# A fitted model's guesses for real and hypothetical materials

compound, space group, case, theory, remark, result
W4VTa4Ti, "Cm, No. 8", -, ML-DFT-r2SCAN, -, incompressibility 229 GPa
C7H6N2O2S, "Pna2_1, No. 33", "oxygen vacancy (VO), in the growth that favours it most", ML-r2SCAN with HSE06 band edges, further charges may be stable, defect formation energy at mid-gap 0.4 eV
ZnU2S, "Cmcm, No. 63", -, ML-DFT-r2SCAN, -, shear modulus of elasticity 42 GPa
BeGeAs2, Pmn21, "(120) surface, from the bulk band edges", ML-DFT-r2SCAN, -, valence band maximum below the vacuum level 4.9 eV
monolayer SnS on Td-WTe2, -, -, ML-r2SCAN+rVV10, -, work per unit area to rigidly separate the interface 0.3 J/m2
"Si16C48H36 glass (at.%, 2.080 g/cm3)", -, -, ML-r2SCAN+rVV10, a learned potential made the glass, energy of formation ΔE_f 0.2 eV atom⁻¹
TiCu/diamond(111) stack, -, -, ML-r2SCAN with HSE06 band edges, this method failed a lab check, n-type Schottky barrier 3.9 eV
PbF4(001) (I4/mmm) grown on ZrOS(110) (P2_13), -, -, ML-r2SCAN+rVV10 with HSE06 band edges, -, VBO (PbF4 relative to ZrOS) -3.2 eV
C6H8FeN4O3, "P-1, No. 2", -, ML-r2SCAN+rVV10, -, incompressibility 21 GPa
Ni5Ga3/Ge(111) stack, -, -, ML-r2SCAN with HSE06 band edges, this method failed a lab check, n-type Schottky barrier 0.6 eV
"Si61C9H30 glass (at.%, 1.803 g/cm3)", -, -, ML-r2SCAN+rVV10, a learned potential made the glass, energy of formation ΔE_f 0.2 eV atom⁻¹
AgSbCl6, "P6_3mc, No. 186", -, ML-r2SCAN+rVV10, -, electron effective mass m* 0.8 m_0
Ge0.6875Si0.3125/Ge interface grown on Si0.03Ge0.97(110), -, -, ML-HSE06+SOC, this method failed a lab check, VBO (Si0.3125Ge0.6875 relative to Ge) -0.2 eV
C, "P6_3/mmc, No. 194", dilute As solute, ML-r2SCAN+rVV10, -, solution enthalpy referenced to the pure solute element 6.1 eV
CrCa2BaH8, "P-3m1, No. 164", -, ML-DFT-HSE06, -, estimated VBM–CBM gap 0.1 eV
Ta7Te12, "C2/m, No. 12", -, ML-r2SCAN+rVV10, -, estimated VBM–CBM gap 0.0 eV